lead telluride (110) covered by calcium chromate (100); ML-r2SCAN+rVV10 (remark: this method failed a lab check); work of separation: 0.40 J/m²